Estimated by a model fitted to DFT

{"formula": "monoclinic HfO2", "case": "F_O-Si_O pair", "xc": "ML-estimated HSE06 hybrid DFT", "binding energy (positive if they attract) (F_O(-1) + Si_O(-2) → F_O–Si_O(-3)) [eV]": 0.73}
{"formula": "theta-Al2O3", "case": "Te_O-H_i pair", "xc": "estimated HSE06 hybrid DFT", "binding energy (positive if they attract) (Te_O(0) + H_i(-1) → Te_O–H_i(-1)) [eV]": 0.33}
{"formula": "monoclinic ZrO2", "sg": "P21/c", "case": "Ba on Zr's site next to Re on Zr's site", "xc": "surrogate HSE06 hybrid DFT", "binding energy (positive if they attract) (Fermi level at the host's own trapped hole's level) [eV]": -0.55}
{"formula": "quartz (SiO2)", "sg": "P3221, no. 154", "case": "Ga_O-S_O pair", "xc": "ML-predicted HSE06 hybrid DFT", "binding energy (positive if they attract) (Fermi level at mid-gap) [eV]": 1.02}